According to ML-evGW0, ZnNiTe2 (space group P-4m2, no. 115) has an estimated energy band gap of 0.7 eV.
At the ML-r²SCAN with HSE06 band edges level, interstitial Cu in CuScO2 (space group R-3m) (remark: further charges may be stable) shows a (+/0) charge transition level above the VBM of 2.7 eV.
According to ML-r2SCAN, a-WP (atomic ratio W:P = 27:73) (remark: a learned potential made the glass) has an energy of formation ΔE_f of -0.2 eV per atom.
At the ML-r²SCAN with HSE06's shift level, a-La24.2Si10.6Zr9.2O16.2N39.8 (remark: a learned potential made the glass; this method failed a lab check) shows an estimated Tauc gap energy E_T of 3.0 eV.
At the ML-r²SCAN with HSE06's shift level, amorphous Zr62La29Y9 oxide (remark: a learned potential made the glass; this method failed a lab check) shows an estimated Tauc gap energy E_T of 5.2 eV.
According to an ML model of a dielectric-dependent hybrid + SOC, the interface of SrHfO3 with BaHf0.25Ti0.75O3, (001) orientation, at the in-plane lattice constant of AgNbO3 (remark: this method failed a lab check) has a valence band lineup (SrHfO3 measured from BaHf0.25Ti0.75O3) of -0.5 eV.
At the ML-r2SCAN level, the (102) surface of La2MoO6 (space group I-42m) (from the bulk band edges) shows a VBM depth below vacuum of 6.6 eV.
According to ML-r2SCAN, CaLaAu10 (space group Pmmm) has a plasma frequency ω_p of 5.0 eV.